Surrogate-model predictions

* zinc-blende GaAs, As at a Ga site paired with Ba at a Ga site: ML-predicted HSE06 (remark: shallow levels aren't counted) thermodynamic 0/-1 level above the valence band 1.04 eV
* 4H-SiC, nearest-neighbor pair of a C vacancy and Pd on the Si site: ML-predicted HSE06 (remark: shallow levels aren't counted) -1/-2 level relative to the VBM 2.5 eV
* m-HfO2, Te in place of one O atom paired with W replacing a Hf atom: estimated HSE06 (remark: shallow levels aren't counted) +2/+1 level, VBM-referenced 2.86 eV
* alpha-Al2O3 (R-3c), La substituting for Al next to substitutional Sb on the Al site: ML-estimated HSE06 (remark: shallow levels aren't counted) energy of the +2/0 transition above the valence band top 4.61 eV
* diamond cubic Si (Fd-3m), Mn_Si-Te_Si complex: estimated HSE06 (remark: shallow levels aren't counted) (+1/0) level measured from the valence band maximum 1.13 eV
* Hf0.5Zr0.5O2 in hafnia's polar orthorhombic form, with Hf and Zr in alternate (001) planes, Fe occupying one Hf site paired with substitutional Si on the Zr site at nearest-neighbour distance: ML-estimated HSE06 (remark: shallow levels aren't counted) ε(-2/-3) above the valence band maximum 5.28 eV
* wurtzite GaN, F substituting for N next to Ta substituting for Ga: estimated HSE06 (remark: shallow levels aren't counted) ε(+1/0) − E_V 2.82 eV